# ML estimates for materials that may not exist

When Mg3Ag4Al (space group P4/mmm) is calculated with ML-r²SCAN, the states at Fermi level with spin-orbit coupling is 0.234 per eV per atom.

We ran ML-r²SCAN on CrInO3 (space group R-3, #148) (at a temperature of 300 K) and found that its lattice thermal conductivity in 100 nm grains is 7.9 W/(m K).

When Mn6VZn (space group P-31m, #162) is calculated with ML-r²SCAN, the highest plasma frequency is 3.52 eV.

We ran ML-r²SCAN on Mg3Ni3Te2S (space group Imma) and found that its density is 5.39 g/cm³.